Output of a DFT surrogate for known or invented materials:

With ML-r2SCAN, we obtain for the (1 1 0) Co₄Rh surface [I4/m] a specific surface energy of 2.58 J m⁻².